Estimates, from a fitted model

# ML-estimated θ_D [K]; ML-estimated linear thermal expansion coefficient [10⁻⁶/K]; ML-estimated thermal conductivity λ [W m⁻¹ K⁻¹]; ML-estimated volume per atom V₀ [Å³]
Sb$_{7}$Cl$_{3}$ [Im$\bar{3}$m, no. 229] is 180 22.2 1.29 30.9
Ni$_{0.85}$V$_{1.88}$Nb$_{0.12}$Se$_{4}$ is 270 13.1 2.35 17.96
PdPC2Se6 is 170 16.0 2.84 23.2
F2 is 160 44.1 2.33 15.15
Ba3Zn2P4 is 280 13.6 1.38 26.1
YbTiCd is 210 14.8 8.8 23.8
Ba$_{3}$Fe$_{2}$(SiO$_{4}$)$_{3}$ is 430 7.4 3.39 14.44
YV$_{2}$ [Fd$\bar{3}$m, no. 227] is 220 7.6 9.6 19.15